monoclinic Mg2O7Ta2 (#14), (112)-oriented surface, from the bulk band edges
functional: ML-HSE06
ionization potential: 8.68 eV

triclinic At4Mg2Na2Se9Si2 (#2), (010)-oriented surface, from the bulk band edges
functional: ML-r2SCAN
ionization potential: 5.54 eV